ML-HSE06 + SOC predicts that the junction between Si0.3125Ge0.6875 and Si0.21875Ge0.78125, coherently strained to (001)-oriented GaAs (remark: this method failed a lab check) has an electron barrier from the first layer into the second of 0.09 eV.